Machine-learning estimates, not calculations

| crystal | method | remark | work of separation [J/m²] |
|---|---|---|---|
| Na(110) on K-ended KMgF3(001) (cubic perovskite structure) | estimated r2SCAN+rVV10 | this method failed a lab check: a work of adhesion's change between two substrates | 0.2 |
| Ni₃Ge(110)/NbFeSb(110) interface | estimated r2SCAN+rVV10 | this method failed a lab check: work of separation | 4.12 |